Estimates, from a fitted model

# ML-estimated work function Φ [eV]; ML-estimated thermal conductivity [W/(m K)]; ML-estimated formation enthalpy [eV per atom]
GeP$_{2}$S$_{6}$: 5.30, 2.84, -0.33
Sr$_{6}$Al$_{3}$Ga$_{2}$Sb$_{9}$: 3.93, 1.28, -0.80
NaNd$_{2}$: 2.91, 10.2, 0.02
MgP2RbTe6 [P-31c]: 4.45, 0.82, -0.43
GdSi$_{6}$: 4.32, 7.3, -0.18
La$_{0.49}$Sr$_{0.51}$B$_{6}$: 2.63, 39.7, -0.46
La$_{0.3}$Ba$_{0.7}$B$_{6}$: 2.67, 27.6, -0.46
rhombohedral PbIn$_{1.19}$Sb$_{0.81}$C$_{4}$ [R$\bar{3}$m]: 4.09, 10.8, 0.43
La$_{2}$PdSe$_{4}$: 4.53, 1.09, -1.71
GaAs$_{0.25}$P$_{0.75}$: 4.98, 25.2, -0.49
HfW$_{3}$Se$_{6}$S$_{2}$: 5.15, 5.8, -0.82
ScSe$_{2}$: 5.04, 2.59, -1.54
Ca2PrAgS4: 4.29, 1.43, -1.96
CdSn$_{2}$: 4.18, 32.6, 0.00
BiSeCl (bismuth selenide chloride): 5.16, 0.98, -0.67
Ga$_{6}$In: 4.14, 50, -0.02
AlTe$_{0.06}$Ni$_{0.94}$: 4.76, 40.2, -0.62
hexagonal Tb$_{0.92}$Lu$_{0.08}$ [P6$_{3}$/mmc]: 3.01, 6.9, -0.09
Nb$_{2}$SiS$_{4}$: 4.78, 4.50, -1.14
ScN$_{2}$: 3.44, 23.3, -1.16
Si$_{2}$Pd: 4.73, 29.5, -0.33
Ni$_{2}$Ge$_{3}$Se$_{8}$: 5.28, 3.16, -0.37
LaSeCl: 4.44, 1.45, -2.50